Provenance: each value below was estimated by a machine-learned model emulating the named method, and none was calculated or measured. Some random noise has been added.

Using ML-estimated HSE06, we find that the trap binding energy (last interstitial only, all species neutral, positive if trapped) for a single W interstitial trapped by a complex of one vacancy and three Al on adjoining lattice sites in Ge is about 3.6 eV.
With ML-estimated HSE06, the incremental binding energy (separate cluster and interstitial minus the combined complex, all neutral) for an interstitial Fe atom attached to the Zn2V complex in silicon is 2.2 eV.
Here the defect binding energy (pair and separate parts all uncharged, positive means bound) for the O_i defect and substitutional Ag on the Si site on neighbouring sites in SiGe, ordered as zinc blende (the real alloy is random) is given by ML-estimated HSE06 as 0.7 eV.
Our ML-estimated HSE06 estimate of the pair binding energy for Si3N4 (P63/m) containing a single As atom replacing N and Bi at a site normally held by N as nearest neighbours (remark: all defects neutral) is -0.7 eV.
